crystal; symmetry; method; predicted band-gap energy (incl. SOC) [eV]
LuNbSnC; P-3m1, No. 164; ML-r2SCAN; 0.00
K3AgBr4; Pmn21; ML-HSE06; 4.06
CaAgSbTe3; P21/m; ML-r2SCAN; 0.69
Ca2WO4; C2/c; ML-r2SCAN; 0.86